Task: estimate the ML-HSE result for antisite bismuth on the selenium sublattice (Bi_Se) in monoclinic Bi₃ScSe₆ (space group No. 11) (remark: further charges may be stable).
Answer: transition level above valence band (0/-1) 0.23 eV

Q: What does ML-r²SCAN give for Pd2TiGe (space group I4/mmm)?
A: The estimated band gap is 0.00 eV.

Task: estimate the ML-r2SCAN+rVV10 result for the Ta₂Se/1L-WSi₂N₄ contact.
Answer: unrelaxed work of separation 0.35 J/m²

Q: What does ML-r2SCAN+rVV10 give for PrN(100) (Fm3̄m) with a CaSc₂O₄(001) (Pnma) overlayer (remark: this method failed a lab check)?
A: The work of separation is 1.11 J/m².

Task: estimate the ML-HSE result for amorphous Ge–Sb–Se (26 at.% Ge, 27 at.% Sb and 47 at.% Se) (remark: a learned potential made the glass).
Answer: estimated gap without tail states 1.60 eV

Q: What does ML-r2SCAN+rVV10 give for amorphous Si87Na13 oxynitride with 6% N (remark: a learned potential made the glass)?
A: The formation energy is -2.78 eV/atom.

Q: What does ML-r²SCAN give for amorphous Si-Ca-O-N (cation ratio Si:Ca = 93:7, N/(N+O) = 0.3) (remark: a learned potential made the glass)?
A: The static dielectric constant is 5.82.

Task: estimate the ML-r²SCAN result for the NiZn/InP(001) interface.
Answer: interface energy 0.65 J/m²

Q: What does an ML model of a dielectric-dependent hybrid + SOC give for the Ba₀.₅Sr₀.₅HfO₃/BaZrO₃ heterojunction, strained to Ba₀.₅Pb₀.₅HfO₃ (001) (remark: this method failed a lab check)?
A: The hole barrier from the first layer into the second is -0.11 eV.

Q: What does ML-r²SCAN give for hexagonal Ga₂PBr₃ (space group No. 176)?
A: The estimated band gap is 2.39 eV.

Task: estimate the ML-r²SCAN result for a (102) slab of tetragonal Ga₈ZnMg₂ (space group No. 123).
Answer: surface energy 0.54 J/m2

Q: What does ML-r²SCAN give for crystalline W3HfC4 on amorphous ZrO2 with 4.5 O/nm² between them (remark: a learned potential made the glass)?
A: The unrelaxed work of separation is 3.46 J/m².

Task: estimate the ML-r²SCAN result for the (100) surface of MnIn2O4 (space group Fd-3m).
Answer: ionization energy 4.88 eV

Task: estimate the ML-r²SCAN result for tetragonal IrY₅Te₄ (space group No. 139).
Answer: mean linear thermal expansion at 300 K 12.3 ppm/K

Q: What does ML-r2SCAN+rVV10 with HSE06 band edges give for Cmcm DyCl3(001) on I-42d CuInSe2(110), fit 2 (remark: 4f levels left out)?
A: The valence offset (film less substrate) is -3.09 eV.

Q: What does ML-r2SCAN+rVV10 with HSE06 band edges give for the Ba₃P₁₄(011) (P2₁/c)/CaTe(100) (Fm3̄m) interface?
A: The valence offset (film less substrate) is -0.93 eV.

Task: estimate the ML-r2SCAN+rVV10 result for F-43m BP(110) on Pm-3m SrZrO3(100), fit 3 (remark: this method failed a lab check).
Answer: work of separation 1.11 J/m²

Q: What does an ML model of a dielectric-dependent hybrid + SOC give for the CaZrO₃/SrSn₀.₇₅Ti₀.₂₅O₃ heterojunction, strained to KTaO₃ (001) (remark: this method failed a lab check)?
A: The electron barrier from the first layer into the second is -0.87 eV.

Q: What does ML-r2SCAN with HSE06 band edges give for the Ta₅Si₃/InAs(110) interface (remark: this method failed a lab check)?
A: The electron barrier is -0.47 eV.

Q: What does ML-r²SCAN give for the (010) surface of ZnCo4Ge2Ir (space group Pc)?
A: The surface energy is 1.55 J/m2.

Task: estimate the ML-r²SCAN result for MgFeInS4 (space group P4122).
Answer: bulk modulus 77 GPa

Q: What does ML-r2SCAN+U give for a (110) slab of cubic AlKCs₂F₆ (space group No. 225) (from the bulk band edges)?
A: The ionization energy is 8.18 eV.

Task: estimate the ML-r2SCAN+rVV10 result for Cu and Sn on each other's sites in Cu2SnPo3 (space group Imm2) (charge: 0).
Answer: energy to exchange two nearby atoms 1.03 eV

Q: What does ML-r2SCAN+U give for La4Cr5Si4O22 (space group P-1)?
A: The hole mass is 10.1 m_e.

Task: estimate the ML-r2SCAN+U result for triclinic RhFeBO₅ (space group No. 2).
Answer: shear modulus 100 GPa

Q: What does ML-r²SCAN give for a dilute W impurity in tetragonal Nb (space group No. 141)?
A: The heat of solution from its element is -0.07 eV.

Q: What does ML-r2SCAN with HSE06's shift give for amorphous Ge29S18Se31Te22 (remark: a learned potential made the glass; this method failed a lab check)?
A: The estimated Tauc gap is 1.19 eV.

Q: What does ML-r²SCAN give for tetragonal GaLa₅ (space group No. 123)?
A: The estimated band gap is 0.00 eV.

Task: estimate the ML-r2SCAN+rVV10 result for Sr-terminated SrZrO₃(101) covered by Pb(001) (remark: this method failed a lab check).
Answer: work of separation 0.53 J/m²

Task: estimate the ML-r2SCAN+rVV10 with HSE06 band edges result for corundum-structured Al₂O₃(011̄2) covered by In(101).
Answer: electron barrier 3.66 eV

Q: What does ML-r2SCAN+rVV10 give for rhombohedral NiCl₂O₈ (space group No. 148)?
A: The mean electron effective mass is 30 m_e.

Task: estimate the ML-HSEsol result for triclinic Ga₅In₇Al₂GeS₁₉ (space group No. 1).
Answer: estimated band gap 2.29 eV